MnPt2Al2 [Pmmn] was studied in ML-DFT (r2SCAN), where its hydrostatic bulk modulus equals 154 GPa. orthorhombic Cu3GaBi2 [Imm2, #44] was studied in ML-DFT (r2SCAN), where its electronic density of states at the Fermi level N(E_F) equals 0.32 per eV per atom. Within ML-DFT (r2SCAN), hexagonal MgMnAlO4 [P-6, #174] is found to have a volume magnetization μ_0M of 0.00 T. Within ML-DFT (r2SCAN), VWGaC [P-6m2] is found to have an ε_2^inter(1.25 eV) of 28. Within ML-r²SCAN+rVV10, orthorhombic CsAlBi2S5Cl4O7 [Pnma, #62] is found to have an electron effective mass along the c axis of 6 m₀. orthorhombic Cs3NbTe2Se2 [Fmm2, #42] was studied in ML-r²SCAN + spin-orbit coupling, where its spin-splitting coefficient α_CB equals 0.094 eV Å. Sc2RhAu5 [Pbam] was studied in ML-DFT (r2SCAN), where its ε_2^inter(0.5 eV) equals 37. LaYCu2 [Amm2] was studied in ML-DFT (r2SCAN), where its −Re(ε)/Im(ε) at a wavelength of 633 nm equals 0.7. Within ML-r²SCAN+rVV10, Ag2Cu(SO3)2 [C2/m] is found to have a Debye characteristic temperature of 228 K. monoclinic La2Zr3N4 [P21/c, #14] was studied in ML-DFT (r2SCAN), where its maximum plasma frequency equals 2.7 eV. Ca2Ni4NbAs3 [P-4m2] was studied in ML-DFT (r2SCAN), where its ε_2^inter(5 eV) equals 7.3. orthorhombic Ti4PN2 [Cmcm, #63] was studied in ML-DFT (r2SCAN), where its R(450 nm) equals 50 %. rhombohedral ordered Zr0.5Hf0.5Co [R-3m, #166] was studied in ML-DFT (r2SCAN), where its universal anisotropy index A^U equals 0.18. tetragonal Y2Mo3O12 [P-421m, #113] was studied in ML-DFT (r2SCAN), where its normal-incidence reflectivity from ε_∞ equals 0.08. Within ML-DFT (r2SCAN), tetragonal MnNiRhGe [I-4m2, #119] is found to have a ρλ figure of merit along the worst transport axis of 19 ×10⁻¹⁶ Ω m². Within ML-r²SCAN with HSE06 band edges, interstitial oxygen (O_i) in triclinic CaGeO3 [P-1, #2] (in the growth that favours it most) (remark: further charges may be stable) is found to have a defect formation energy ΔH_D,q (q = +1, E_F = E_V) of 1.2 eV.